Predictions of a model fitted to DFT for possibly hypothetical materials (not first-principles results).

Task: estimate the ML-r2SCANh result for monoclinic SnU₂Cs₂Te₆ (space group C2/m) (remark: without LO-TO splitting).
Answer: highest phonon wavenumber at q = 0 (without LO–TO splitting) 155 cm⁻¹

Q: What does ML-r2SCAN+rVV10 give for Cs6K3AlP4 (space group P63/mmc) (remark: without LO-TO splitting)?
A: The highest phonon wavenumber at q = 0 (without LO–TO splitting) is 385 cm⁻¹.